# Learned estimates of DFT results for known or invented materials (not first-principles results)

largely disordered Sc3Pt on amorphous HfO2 by ML-r2SCAN (remark: a learned potential made the glass; this method failed a lab check) → effective work function 3.42 eV
SrYCuSeS2 (space group Cmcm) by ML-r2SCAN → shear modulus 29.7 GPa
Fe58Co26B16 glass by ML-r2SCAN (remark: a learned potential made the glass) → density 7.71 g/cm³
Zn2OF2 (space group C2/c) by ML-r2SCAN+U+rVV10 → shear modulus 26.3 GPa
ZrTiPdAu (space group P4mm) by ML-r2SCAN → bulk modulus 151 GPa
Al0.4375Ga0.5625As0.5Sb0.5/In0.375Al0.625As0.4375Sb0.5625 on In0.9375Ga0.0625As(110) by ML-HSE06 + spin-orbit coupling (remark: this method failed a lab check) → hole barrier from the first layer into the second 0.09 eV
La3Ni2Ru4 (space group P-1), (0 0 1) facet by ML-r2SCAN → surface energy 1.36 J/m²
Co5Ge3 (space group P-62m), (30-31) facet by ML-r2SCAN → work function 4.60 eV
β-Al0.25In0.25Ga1.5O3/β-AlGaO3 interface on a (010) β-Sc0.25Ga1.75O3 substrate by an ML model of a dielectric-dependent hybrid + spin-orbit coupling (remark: this method failed a lab check) → hole barrier from the first layer into the second 0.02 eV
Hf5OsSb2 (space group I4/mcm), (213) surface by ML-r2SCAN → work function 3.82 eV
K5Mg2NpTeMo2O16 (space group C2/m) by ML-r2SCAN (remark: without LO-TO splitting) → highest zone-center phonon frequency 872 cm⁻¹
monolayer ZrNCl on Zn(0001) by ML-r2SCAN+rVV10 with HSE06 band edges (remark: this method failed a lab check) → electron barrier 0.20 eV